Approximate values from a learned model for possibly hypothetical materials

ML-r2SCAN+U run on (111)-oriented In4NiO7 surface (space group No. 9) finished: E_vac − E_VBM = 5.93 eV
ML-r2SCAN+U run on FeP3O9 (space group P-6c2), (11-20) surface finished: E_vac − E_VBM = 8.17 eV
ML-r2SCAN+rVV10 run on (010)-oriented OSe2Tl2 surface (space group No. 36) finished: E_vac − E_VBM = 4.74 eV
ML-r2SCAN run on (001)-oriented Ag3S4Sb surface (space group No. 121) finished: E_vac − E_VBM = 5.59 eV
ML-r2SCAN run on (210)-oriented O21Sb3Sn3Tl3Zr5 surface (space group No. 62) finished: E_vac − E_VBM = 5.10 eV
ML-r2SCAN+U+rVV10 run on (001)-oriented Na13S7 surface (space group No. 2) finished: E_vac − E_VBM = 3.14 eV
ML-r2SCAN+rVV10 run on (010)-oriented F3IO2 surface (space group No. 64) finished: E_vac − E_VBM = 9.35 eV
ML-r2SCAN+rVV10 run on (10-10)-oriented CaNb2O6 surface (space group No. 162) finished: E_vac − E_VBM = 7.53 eV
ML-r2SCAN+rVV10 run on Mg2(CH2O2V)(BO3) (space group No. 2), (-113) surface finished: E_vac − E_VBM = 4.56 eV
ML-r2SCAN run on YAgHg2F8 (space group I422), (001) surface finished: E_vac − E_VBM = 6.72 eV
ML-r2SCAN run on (10-10)-oriented Be19N12Se surface (space group No. 194) finished: E_vac − E_VBM = 4.96 eV
ML-r2SCAN run on BaCu2Ge2O7 (space group Pnma), (121) surface finished: E_vac − E_VBM = 5.99 eV